Surrogate-model predictions

Crystal  Symmetry  Case  Method  Result
α-quartz SiO2  P3221  S on O's site next to interstitial N  surrogate HSE06  energy lowering upon pairing, S_O(0) + N_i(0) → S_O–N_i(0) 0.66 eV
In0.5Ga0.5As, with In and Ga in alternate (001) planes (the real alloy is mostly random)  -  interstitial Li atom immediately neighbouring a single Y atom replacing Ga  surrogate HSE06  binding energy (positive if they attract) (between neutral defects) 0.11 eV
diamond-cubic Ge  -  Sn on Ge's site next to interstitial F  ML-estimated HSE06  binding energy, neutral complex from neutral partners -0.01 eV
monoclinic HfO2  -  nearest-neighbor pair of a N atom occupying an O site and Ag replacing a Hf atom  estimated HSE06  binding energy with pair and constituents neutral 3.88 eV
β-Ga2O3  -  In on Ga's site next to Mo on Ga's site  surrogate HSE06  binding energy for E_F pinned at mid-gap -0.01 eV
bulk 2H-MoS2  -  complex of B at a Mo site and substitutional Ta on the Mo sublattice  ML-HSE06  binding energy (attraction positive) for B_Mo(-2) + Ta_Mo(-1) → B_Mo–Ta_Mo(-3) -0.72 eV
θ-Al2O3  C2/m  N substituting for O paired with the Ta_Al substitutional defect at nearest-neighbour distance  estimated HSE06  binding energy for all-neutral constituents 3.63 eV
bulk hexagonal BN  -  nearest-neighbor pair of La on the B site and an Ag_B substitution  surrogate HSE06  complex binding energy with E_F at mid-gap 1.43 eV
zinc-blende ZnSe  -  nearest-neighbor pair of an extra, interstitial Se atom and a C atom occupying a Se site  surrogate HSE06  fixed-charge binding energy (q = 0) 1.8 eV
4H-SiC  -  F_i defect paired with a single Zn atom replacing Si at nearest-neighbour distance  estimated HSE06  fixed-charge binding energy for Zn_Si(0) + F_i(+1) → Zn_Si–F_i(+1) 1.13 eV
zinc-blende GaP  -  Sc_Ga-F_i complex  ML-predicted HSE06  binding energy (attraction positive) for Sc_Ga(0) + F_i(+1) → Sc_Ga–F_i(+1) 0.44 eV
B4 ZnO  -  O monovacancy as a nearest neighbour of the Ag_Zn substitutional defect  ML-HSE06  binding energy evaluated at mid-gap 1.71 eV
diamond cubic Si  Fd-3m  1NN complex of an extra Cl atom between lattice sites with a single Co interstitial  estimated HSE06  association energy for Cl_i(0) + Co_i(+1) → Cl_i–Co_i(+1) 0.5 eV
zinc-blende BAs  -  nearest-neighbor pair of interstitial Li and C at an As site  surrogate HSE06  energy lowering upon pairing, C_As(-1) + Li_i(+1) → C_As–Li_i(0) 0.73 eV
litharge-type SnO  -  single Ti atom replacing Sn with substitutional Ti on the Sn site as its nearest neighbour  ML-estimated HSE06  binding energy (positive if they attract) (between neutral defects) -0.01 eV
MgO  Fm-3m  Zr on the Mg sublattice with H at an interstitial site as its nearest neighbour  ML-HSE06  binding energy of the complex formed via Zr_Mg(+1) + H_i(-1) → Zr_Mg–H_i(0) 1.43 eV